| formula | symmetry | method | remark | result |
|---|---|---|---|---|
| largely disordered Be3W on amorphous HfO2 with 2 O/nm² between them | - | ML-DFT (r2SCAN) | a learned potential made the glass | unrelaxed work of adhesion 3.58 J/m^2 |
| Ga₂₃O₂₇N₅ | No. 1 | ML-r2SCAN+U | - | incompressibility 195 GPa |